ML-r²SCAN predicts that Sc6Zn3Al (space group P2_1/m) has a Drude plasma energy ħΩ_p of 1.6 eV.